Estimates, from a fitted model

# ML-estimated work function φ [electronvolts]; ML-estimated Debye temperature [kelvins]; ML-estimated highest phonon frequency [cm⁻¹]
PrB5.5765P0.2935: 3.24 721 1175
Yb3Li4S3Br3O14: 5.25 311 1190
OSi2: 4.45 527 698
SbC: 4.58 333 800
ClO3: 5.53 206 1286
Ir2C2: 5.44 356 750
CaSi3 (Pm-3m): 3.81 508 384
TlBi0.3Sb0.7Te2: 4.77 162 118
YTe10: 4.89 158 172
BeCaSF: 3.55 474 652
Nb3O5: 4.01 554 743
MnCu4Ni3O8: 5.41 413 607
Cu2GeSe2.3S0.7: 5.29 259 355
InBP2: 4.82 428 693
MgZn6: 4.23 346 270
La0.28Ca0.72Al6: 3.82 440 377
Zr3Sb4Rh4: 4.19 307 243
Sb0.8Al0.2: 4.68 213 251
Nb2GeTe4: 4.48 210 272
N0.25O0.75 (Im-3m, cubic): 5.78 227 1869
AgAlSb2Se6: 5.38 171 332
MgSi: 3.89 515 371
BaCo4As12: 4.53 372 308
Sc0.7Ca0.3B6: 3.76 975 1139
Cs6ZnTe4 (P6_3mc, hexagonal): 3.14 107 153
TiNF (titanium nitride fluoride): 5.03 591 750
Sr0.1TiNi0.9O3 (Pm-3m, cubic): 4.92 626 739
CdB3Se8: 5.07 186 702
As4Te3: 4.82 204 213
NdOs6: 3.76 272 259
CeRhIn4.89Sn0.11: 4.07 232 196
Y5S7: 4.00 322 343